tetragonal WO3(001)/rhombohedral Bi2GeTe4(0001) by ML-r2SCAN+rVV10 with HSE06 band edges => valence offset (film less substrate) -2.33 eV